Rough figures, taken from calculations and perturbed at random.

When the Al dopant occupying Si site 1 in plane 1 of an amorphous Ti0.50Si0.50 contact to Si (1 Ti and 4 Si nearest neighbors, sample 23) is treated with approximate HSE06 with spin–orbit coupling, the energy of segregation from the bulk is about -1.5 eV.
In the case of a C atom occupying an O lattice site (C_O) in A-type lanthanum oxide (remark: the host may rearrange around C_O(+6); C_O(+6) may not be converged), the metastable charge-state transition level (6+/5+) under the CBM from approximate HSE06 is about 1.63 eV.
We consider a defect pair of interstitial H and a Ga atom occupying a Sn lattice site (H_i–Ga_Sn) in rutile tin dioxide (P4_2/mnm), for which the approximate HSE06 charge-state transition level (1+/0) under the CBM is about 1.86 eV.
Next is a defect pair of a Ti atom occupying a Zr lattice site and a Sc atom occupying a Zr lattice site (Ti_Zr–Sc_Zr) in monoclinic zirconia (P2_1/c), where approximate PBE0 puts the charge-state transition level (1-/2-) referenced to the VBM at 4.3 eV.
For the segregation energy from bulk Si of Al substituting for Ge or Si at the Si/Si0.75Ge0.25(001) interface (incorporated dose: 0.83x10^14 at/cm2) (remark: the alloy is an ordered stand-in), approximate r²SCAN yields about -0.12 eV.
Within the approximate HSE06 approximation, the E_b for As_Si[1+] + V_Ge[3-] ⇌ (As_Si–V_Ge)[2-] (energy released on pairing) for a defect pair of a missing Ge atom and an As atom occupying a Si lattice site (V_Ge–As_Si) in zincblende SiGe (alloy in an ordered configuration) (remark: As_Si–v_Ge(-2) can rearrange into a lower defect; v_Ge(-3) can rearrange into a lower defect) takes the value about 1.93 eV.
The approximate PBE0 value of the charge-state transition level (1+/1-) referenced to the VBM for a defect pair of interstitial H and a missing O atom (H_i–V_O) in θ-alumina (remark: the atom fills the vacancy) is about 5.33 eV.
[approximate HSE06] The E_b for Al_Zn[1+] + Al_Zn[1+] + 2 e⁻ ⇌ (Al_Zn–Al_Zn)[0] (energy released on pairing) for a defect pair of an Al atom occupying a Zn lattice site and an Al atom occupying a Zn lattice site (Al_Zn–Al_Zn) in ZnTe (zinc telluride) (F-43m) is about 0.36 eV.
Approximate r²SCAN puts the change in the band discontinuities (Si0.5Ge0.5 minus silicon) for carbon substituted for germanium or silicon at the interface of Si0.5Ge0.5 grown on Si(111) (incorporated dose: 0.65x10^14 at/cm2) (remark: the alloy is an ordered stand-in) at about 0.0 eV.
For the charge-state transition level (1+/0) under the CBM for a defect pair of a Hf atom occupying an Al lattice site and a C atom occupying a N lattice site (Hf_Al–C_N) in w-aluminum nitride, the approximate HSE06 value is about 4.7 eV.
Estimated band offset shift (Ge − Si) for Ge on (110) Si with Sn substitution for either Ge or Si at the interface (incorporated dose: 1.59x10^14 at/cm2) (approximate r²SCAN): 0.00 eV.
Going by approximate r²SCAN, the E_rel (lowest found at r = 4.17 Å, q = +3, zero at the nearest pair) for a defect pair of a missing O atom and a Zr atom occupying a Sc lattice site (V_O–Zr_Sc) in C-type scandium oxide should be about -0.6 eV.
Within approximate HSE06 with spin–orbit coupling, the band offset CBM(InP) − CBM(In0.75Ga0.25As0.875P0.125) for In0.75Ga0.25As0.875P0.125/InP on InP(001) comes to about 0.44 eV.
In the approximate r²SCAN description of B-vacancy-assisted migration of B-site Si in zincblende boron nitride (q=-2), the highest saddle-point energy for solute jumps is about 1.6 eV.
Within approximate r²SCAN, the E_rel (lowest found at r = 4.5 Å, q = +1, zero at the nearest pair) for a defect pair of an In atom occupying a Ga lattice site and a Ge atom occupying a Ga lattice site (In_Ga–Ge_Ga) in hexagonal gallium nitride comes to about 0.0 eV.
For Re migration by the vacancy mechanism in Nb (Im-3m, bcc, on Nb's site, paired with a vacancy of Nb), the approximate r²SCAN E_form(vacancy) is about 2.58 eV.
Q: What is the approximate r²SCAN E_b for As_Si[1+] + Sn_Si[0] ⇌ (As_Si–Sn_Si)[1+] (energy released on pairing) for As on Si's site next to Sn on Si's site in α-quartz SiO2 (P3221)? A: -0.02 eV.
